ML-PBEsol predicts that the (001) facet of ZrCuSiAs (space group P4/nmm) has a surface energy of 1.53 J m-2. ML-r2SCAN gives the (310) facet of Ti3PO (space group Pm-3m) a surface energy of 1.25 J m-2.